Surrogate-model predictions

cubic LaMg<sub>3</sub>(100) on a trigonal Ge<sub>2</sub>Sb<sub>2</sub>Te<sub>5</sub>(0001) substrate by ML-estimated r²SCAN+rVV10 (remark: this method failed a lab check: work of separation) -> work per unit area to separate the interface into two free surfaces 1.88 J m⁻²
hexagonal Al<sub>5</sub>C<sub>3</sub>N(0001) on a tetragonal AgGaTe<sub>2</sub>(103) substrate by ML-estimated r²SCAN+rVV10 -> work per unit area to separate the interface into two free surfaces 0.48 J m⁻²
cubic Co<sub>2</sub>FeAl(110) on an orthorhombic BiTi<sub>8</sub>O<sub>7</sub>(010) substrate by ML-estimated r²SCAN+rVV10 -> work per unit area to separate the interface into two free surfaces 2.66 J m⁻²
Pt(001)/GeO<sub>2</sub>(110) (rutile structure) by ML-estimated r²SCAN+rVV10 (remark: this method failed a lab check: a work of adhesion's change between two substrates) -> reversible work per unit area to separate the interface into two free surfaces 1.13 J m⁻²
P-62m TaN(11-20) on I4/mmm TaNi2(001) by ML-estimated r²SCAN+rVV10 -> work per unit area to separate the interface into two free surfaces 2.99 J m⁻²
P63/mmc Zr2InN(0001) on P6/mmm YGa2(10-11) by ML-estimated r²SCAN+rVV10 -> work per unit area to separate the interface into two free surfaces 3.04 J m⁻²
tetragonal Ta<sub>2</sub>Ni(110) on a hexagonal CuI(10-10) substrate by ML-estimated r²SCAN+rVV10 (remark: this method failed a lab check: work of separation) -> work per unit area to separate the interface into two free surfaces 2.59 J m⁻²
P63/mcm Hf5Si3(10-10) on F-43m ZnS(100) by ML-estimated r²SCAN+rVV10 (remark: this method failed a lab check: work of separation) -> work per unit area to separate the interface into two free surfaces 2.55 J m⁻²
cubic Mo<sub>3</sub>Si(110) on a cubic C(110) substrate by ML-estimated r²SCAN+rVV10 (remark: this method failed a lab check: work of separation) -> work per unit area to separate the interface into two free surfaces 4.96 J m⁻²
P42/mnm RuIn3(001) on I-42m Cu2CdSiTe4(110) by ML-estimated r²SCAN+rVV10 -> work per unit area to separate the interface into two free surfaces 1.22 J m⁻²
trigonal Ti<sub>3</sub>O(0001) on a cubic Li<sub>2</sub>S(111) substrate by ML-estimated r²SCAN+rVV10 (remark: this method failed a lab check: work of separation) -> work per unit area to separate the interface into two free surfaces 1.02 J m⁻²
Mo(110)/Hf-ended SrHfO<sub>3</sub>(010) (orthorhombic perovskite structure) by ML-estimated r²SCAN+rVV10 (remark: this method failed a lab check: a work of adhesion's change between two substrates) -> reversible work per unit area to separate the interface into two free surfaces 1.77 J m⁻²
P63/mmc CrSb(0001) on I4/mmm RbAgO(110) by ML-estimated r²SCAN+rVV10 (remark: this method failed a lab check: work of separation) -> work per unit area to separate the interface into two free surfaces 1.59 J m⁻²
tetragonal AgLaOS(001) on an orthorhombic BaPbO<sub>3</sub>(100) substrate by ML-estimated r²SCAN+rVV10 -> work per unit area to separate the interface into two free surfaces 1.03 J m⁻²
cubic Al(100) on a trigonal CaCd<sub>2</sub>Sb<sub>2</sub>(10-11) substrate by ML-estimated r²SCAN+rVV10 (remark: this method failed a lab check: work of separation) -> work per unit area to separate the interface into two free surfaces 0.76 J m⁻²
cubic C(100) on a tetragonal Cs<sub>2</sub>HgO<sub>2</sub>(101) substrate by ML-estimated r²SCAN+rVV10 -> work per unit area to separate the interface into two free surfaces 0.65 J m⁻²
Pm-3m Sr3SnO(100) on P63/mmc LaSeF(0001) by ML-estimated r²SCAN+rVV10 (remark: this method failed a lab check: work of separation) -> work per unit area to separate the interface into two free surfaces 1.1 J m⁻²
cubic ZrC(100) on a tetragonal Bi<sub>2</sub>O<sub>2</sub>Te(103) substrate by ML-estimated r²SCAN+rVV10 (remark: this method failed a lab check: work of separation) -> work per unit area to separate the interface into two free surfaces 1.32 J m⁻²
I-4 Ni3P(100) on P4/mmm MnGa(001) by ML-estimated r²SCAN+rVV10 -> work per unit area to separate the interface into two free surfaces 3.83 J m⁻²
cubic PbS(111) on a rhombohedral KNdS<sub>2</sub>(10-11) substrate by ML-estimated r²SCAN+rVV10 -> work per unit area to separate the interface into two free surfaces 0.53 J m⁻²
Fm-3m GdSb(100) on P3221 SiO2(01-11) by ML-estimated r²SCAN+rVV10 (remark: this method failed a lab check: work of separation) -> work per unit area to separate the interface into two free surfaces 1.54 J m⁻²
cubic Al(110) on a monoclinic Ga<sub>2</sub>O<sub>3</sub>(100) substrate by ML-estimated r²SCAN+rVV10 (remark: this method failed a lab check: work of separation) -> work per unit area to separate the interface into two free surfaces 1 J m⁻²
cubic Sr<sub>3</sub>SnO(110) on an orthorhombic Sr<sub>3</sub>GeO(010) substrate by ML-estimated r²SCAN+rVV10 (remark: this method failed a lab check: work of separation) -> work per unit area to separate the interface into two free surfaces 1.05 J m⁻²
cubic BeS(100) on a cubic Mg<sub>2</sub>Sn(110) substrate by ML-estimated r²SCAN+rVV10 -> work per unit area to separate the interface into two free surfaces 0.79 J m⁻²